ML-r²SCAN predicts that N3 Na1 Ti2 (11-1) (space group #12) has an IP of 4.12 eV.
ML-r2SCAN+rVV10 gives Be1 Mg1 Se2 (100) (space group #62) an IP of 6.32 eV.
ML-r2SCAN+rVV10 predicts that Cd1 O5 Si2 (110) (space group #2) has an IP of 7.34 eV.
ML-r2SCAN+D4 predicts that Er1 S2 Sc1 Se1 (101) (space group #62) (remark: 4f levels left out) has an IP of 6.00 eV.
ML-r²SCAN gives Ca2 O8 Pb3 (0001) (space group #166) an IP of 4.97 eV.
ML-r²SCAN gives the (001) surface of NaMg2AlO4 (space group P21/c) an IP of 5.15 eV.
ML-r2SCAN+U gives Bi1 F7 Mn2 (100) (space group #5) an IP of 6.61 eV.
ML-r²SCAN gives the (101) surface of K6LaP3 (space group Immm) an IP of 2.01 eV.
ML-r²SCAN predicts that La2 Mg3 N10 Na2 Ti4 (011) (space group #2) has an IP of 3.37 eV.
ML-r2SCAN+rVV10 predicts that the (011) surface of KLiC2 (space group Pnma) has an IP of 4.09 eV.
ML-r²SCAN predicts that cubic trilithium antimonide (111) has an IP of 3.04 eV.
ML-r2SCAN+U gives Ca1 Cd2 F6 (211) (space group #136) an IP of 8.20 eV.